Compound & Space group & Method & Lattice contribution to the permittivity ε$_{latt}$ \\
\hline
VGaMg$_2$N$_4$ & Pmn2$_1$ & ML-r²SCAN & 5.6 \\